Surrogate-model predictions

At the ML-r2SCAN+rVV10 level, Fd-3m SrPd2(110) on R3m BaTiO3(11-20) (remark: this method failed a lab check: work of separation) shows a work of separation per unit area of 1.3 J/m².
According to ML-r2SCAN+rVV10, hexagonal ScTe(10-10)/cubic GaAs(111)B (remark: this method failed a lab check: work of separation) has a work of separation per unit area of 0.8 J/m².
At the ML-r2SCAN+rVV10 level, P-6m2 TaN(11-20) on Pm-3m LiTl(110) shows a work of separation per unit area of 2.5 J/m².
According to ML-r2SCAN+rVV10, I4/mcm Fe2B(101) on P42/mnm MoO2(001) has a work of separation per unit area of 2.1 J/m².
At the ML-r2SCAN+rVV10 level, cubic LaSe(100)/CsCl-type ThTe(100) shows a work of separation per unit area of 1.5 J/m².
According to ML-r2SCAN+rVV10, hexagonal PdTe(0001)/ε-GaSe(0001) (remark: this method failed a lab check: work of separation) has a work of separation per unit area of 0.3 J/m².
According to ML-r2SCAN+rVV10, tetragonal Nb4N5(001)/tetragonal Zr2Si(001) has a work of separation per unit area of 3.9 J/m².
According to ML-r2SCAN+rVV10, hexagonal Re(0001)/trigonal SiO2(01-11) (remark: this method failed a lab check: work of separation) has a work of separation per unit area of 2 J/m².
According to ML-r2SCAN+rVV10, Ru(0001) in contact with MoSi2(001) (remark: this method has passed no lab check, and failed one on pairs that react) has an interface separation energy of 4.7 J/m².
According to ML-r2SCAN+rVV10, orthorhombic Zr2Se(010)/cubic NbC(100) has a work of separation per unit area of 2.5 J/m².
According to ML-r2SCAN+rVV10, rhombohedral Ti8C5(0001)/cubic YIr2(111) has a work of separation per unit area of 4.1 J/m².
At the ML-r2SCAN+rVV10 level, orthorhombic CoB(210)/cubic HoTl(110) shows a work of separation per unit area of 3 J/m².